Approximate values: calculated results with some random noise added.

At the approximate r2SCAN+rVV10 with HSE06 band edges level, the hole barrier from the lower sheet into the upper for 1L-SnS/1L-GeS (remark: this method failed a lab check: barrier for holes) is -0.58 eV.
For 1L-GeH/1L-HfSe2 (remark: unreliable, as it has next to no gap; this method failed a lab check: barrier for holes), the hole barrier from the lower sheet into the upper expected from approximate r2SCAN+rVV10 with HSE06 band edges is about -0.80 eV.
Result for Mo0.25W0.75Se2 on WTeS (remark: this method failed a lab check: barrier for holes), approximate r2SCAN+rVV10 with HSE06 band edges level, hole barrier from the lower sheet into the upper: about -0.5 eV.
Estimated hole barrier from the lower sheet into the upper for 1L-PtSTe/1L-HfSeS (remark: this method failed a lab check: barrier for holes) (approximate r2SCAN+rVV10 with HSE06 band edges): -1.2 eV.
Our approximate r2SCAN+rVV10 with HSE06 band edges estimate of the hole barrier from the lower sheet into the upper for 1L-WSSe/1L-PtSe2 (remark: this method failed a lab check: barrier for holes) is -0.99 eV.
Note that the approximate r2SCAN+rVV10 with HSE06 band edges hole barrier from the lower sheet into the upper for 1L-CdBr2/1L-MoTeS (remark: this method failed a lab check: barrier for holes) is about 1.5 eV.
For 1L-PtSSe/1L-WSeS (remark: this method failed a lab check: barrier for holes), approximate r2SCAN+rVV10 with HSE06 band edges gives the hole barrier from the lower sheet into the upper as about 0.50 eV.
When 1L-Mo0.25W0.75Te2/1L-PtS2 (remark: this method failed a lab check: barrier for holes) is treated with approximate r2SCAN+rVV10 with HSE06 band edges, the hole barrier from the lower sheet into the upper is -2.11 eV.
For a system consisting of 1L-MgAl2S4/1L-WS2 (remark: this method failed a lab check: barrier for holes), the approximate r2SCAN+rVV10 with HSE06 band edges hole barrier from the lower sheet into the upper is 0.39 eV.
For 1L-WSSe/1L-ZrS2 (remark: this method failed a lab check: barrier for holes), the approximate r2SCAN+rVV10 with HSE06 band edges hole barrier from the lower sheet into the upper is -1.25 eV.
Q: What is the approximate r2SCAN+rVV10 with HSE06 band edges hole barrier from the lower sheet into the upper for 1L-BiClTe/1L-In2Se3-tet (remark: this method failed a lab check: barrier for holes)? A: about 0.91 eV.
Approximate r2SCAN+rVV10 with HSE06 band edges hole barrier from the lower sheet into the upper for 1L-PtSTe/1L-PtS2 (remark: this method failed a lab check: barrier for holes): -1.78 eV.
Question: For 1L-LaOCl/1L-SnSe2 (remark: this method failed a lab check: barrier for holes), what is the hole barrier from the lower sheet into the upper in approximate r2SCAN+rVV10 with HSE06 band edges? Answer: 1.3 eV.
For 1L-MgAl2Se4/1L-MoSTe (remark: this method failed a lab check: barrier for holes), the approximate r2SCAN+rVV10 with HSE06 band edges hole barrier from the lower sheet into the upper is about 0.5 eV.
